Estimates, from a fitted model

For each compound: ML-estimated isotropic shear modulus [GPa]; ML-estimated enthalpy of formation from the elements [eV/atom]; ML-estimated Debye θ [K]; ML-estimated hardness H [HV]
TaCoMo 96, -0.16, 358, 1252
Si$_{2}$CS 42.2, -0.42, 464, 861
Pt$_{0.12}$Br$_{0.88}$ 6.8, -0.30, 119, 87
Cl0.2F0.8 5.4, -0.8, 179, 82
MoNbFe (Im-3m) 85, -0.08, 395, 900
Cd$_{2.9}$Mg$_{0.1}$Sb$_{1.4925}$Bi$_{0.4975}$Te$_{0.01}$ 12.5, -0.07, 136, 95
Y$_{0.03}$Ge$_{0.97}$O$_{1.962}$ 49.1, -2.0, 469, 1060
C$_{0.94}$N$_{0.06}$ 90, 0.06, 949, 3580
Hf(TeO4)2 (P213) 56, -1.8, 400, 759
Au$_{2}$GaS$_{2}$ 17.8, -0.36, 163, 179
Ba$_{0.92}$Co$_{4}$Sb$_{6.12}$Sn$_{5.88}$ (Im$\bar{3}$) 52, -0.25, 281, 498
TiMoP 124, -1.0, 519, 1213
VCoSm 27.5, -0.11, 231, 460
KMnC$_{6}$Br$_{3}$O$_{3}$ (R$\bar{3}$) 6.9, -0.62, 183, 214
SnW 84, 0.15, 302, 540
Ge$_{0.96}$N$_{0.04}$ 42.9, 0.01, 332, 635
Se$_{2}$OF$_{2}$ (Cmc2$_{1}$) 10.3, -1.1, 194, 168
Ba$_{3}$Sb$_{2}$ 15.2, -1.2, 158, 144
YCu12 48.6, -0.09, 334, 498
PrGaN$_{2}$O$_{6}$ 23.0, -1.5, 332, 283
V$_{2}$GaC 116, -0.49, 592, 614
FeY$_{4}$ 25.0, -0.05, 242, 161
ordered Zr$_{0.6}$Hf$_{0.4}$ 41.9, -0.06, 245, 208
Nb$_{2}$AlSb 75, -0.39, 351, 564
GdPd$_{4}$Cu 51, -0.55, 271, 437
GaH2 9.5, 0.05, 255, 193
AlLa2Pt9 (P6/mmm) 71, -0.8, 270, 475
GeRh$_{2}$F$_{8}$ 25.2, -2.0, 309, 468
Ni0.16Mn1.84Ge2Ce 53, -0.57, 326, 446
Cu11TiY 49.1, -0.08, 328, 557
Ba$_{0.92}$Ni$_{4}$Sb$_{6.52}$Sn$_{5.48}$ 45.6, -0.33, 269, 536
Ti$_{0.7}$Zr$_{0.3}$B$_{2}$ 250, -1.1, 1080, 2593